{"formula": "Ca4Ni3Mg", "sg": "Pmm2", "xc": "ML-DFT (r2SCAN)", "solar absorptance at zero transmittance [%]": 40.0}
{"formula": "orthorhombic Ti₂Mn₁₀V₈O₃₃", "sg": "I2₁2₁2₁", "xc": "ML-r2SCAN+U", "largest atomic magnetic moment [Bohr magnetons]": 4.2}